## CdZnV2O7 in C2, #5, at 300 K
ML-r2SCAN meta-GGA results
median free path ℓ of the phonons that carry heat: 6.2 nm

## Cs2K6RbGaP4 in P-3m1, #164, at 300 K
ML-r2SCAN meta-GGA results
median free path ℓ of the phonons that carry heat: 15.6 nm

## Mg2Co6NiTe3O18 in P2/c, #13, at 300 K
ML-r2SCAN meta-GGA results
median free path ℓ of the phonons that carry heat: 62 nm

## YAg2WF10 in P-3m1, #164, at 300 K
ML-r2SCAN meta-GGA results
median free path ℓ of the phonons that carry heat: 3.38 nm

## Cs2LiCr2Ga3F16 in C2, #5, at 300 K
ML-r2SCAN meta-GGA results
median free path ℓ of the phonons that carry heat: 4.8 nm

## SrSe3 in Pc, at 300 K
ML-r2SCAN+rVV10 results
median free path ℓ of the phonons that carry heat: 4.6 nm

## GaMn(PO4)2 in P-3, #147, at 300 K
ML-r2SCAN+U results
median free path ℓ of the phonons that carry heat: 26.1 nm

## BaY3Ag3Te2Se9 in P2_1, #4, at 300 K
ML-r2SCAN+rVV10 results
median free path ℓ of the phonons that carry heat: 8.0 nm

## SrOsWO6 in P312, #149, at 300 K
ML-r2SCAN meta-GGA results
median free path ℓ of the phonons that carry heat: 17.9 nm

## BaCuMg14O16 in Pmmm, at 300 K
ML-r2SCAN meta-GGA results
median free path ℓ of the phonons that carry heat: 22.9 nm

## MgSn2Se3O11 in P2_1, #4, at 300 K
ML-r2SCAN meta-GGA results
median free path ℓ of the phonons that carry heat: 41 nm

## MgZn2SeO6 in C2, at 300 K
ML-r2SCAN meta-GGA results
median free path ℓ of the phonons that carry heat: 74 nm